Surrogate-model predictions

{"compound": "AlAs", "space_group": "F-43m", "system": "Br migration by the interstitial mechanism, zinc-blende, charge -1", "method": "ML-predicted r2SCAN", "diffusion barrier [eV]": 1.11}
{"compound": "zinc-blende ZnS", "system": "interstitially diffusing Nb carrying total charge 0", "method": "estimated r2SCAN", "migration barrier [eV]": 1.16}
{"compound": "diamond", "system": "Cu interstitial, q = +2", "method": "ML-estimated r2SCAN", "migration barrier [eV]": 0.69}
{"compound": "TiN", "space_group": "Fm-3m", "system": "La migration by the vacancy mechanism, rock-salt, on Ti's site, paired with a vacancy of Ti", "method": "estimated r2SCAN", "migration barrier [eV]": 4.38}
{"compound": "ZnO", "space_group": "P63mc", "system": "Si migration by the vacancy mechanism, wurtzite, on Zn's site, paired with a vacancy of Zn, charge -2", "method": "ML-estimated HSE06", "migration barrier [eV]": 1.8}
{"compound": "GeO2", "space_group": "P3121", "system": "0 state of Ag(i), α-quartz", "method": "ML-estimated r2SCAN", "migration energy [eV]": 0.19}
{"compound": "zinc-blende ZnTe", "system": "Sn in interstitial configuration in the +2 charge state", "method": "ML-predicted HSE06", "migration barrier [eV]": 1.12}